Estimated by a model fitted to DFT

monoclinic hafnium dioxide [P2_1/c], migration of the iron interstitial, q=+4 / ML-predicted HSE06 / migration barrier 3.08 eV
4H-carborundum, carbon–palladium defect pair (CSi–PdC) / ML-estimated HSE06 (remark: shallow levels aren't counted) / transition level ε(-/2-) measured from the VBM 3 eV
α-aluminium oxide, germanium–carbon defect pair (Ge_Al–C_i) / estimated HSE06 (remark: shallow levels aren't counted) / transition level ε(5+/3+) measured down from the CBM 6.75 eV
monoclinic zirconium oxide, sodium–tin defect pair (NaZr–SnZr) / estimated HSE06 / Eb for neutral pair from neutral constituents (> 0 is attractive) 0.88 eV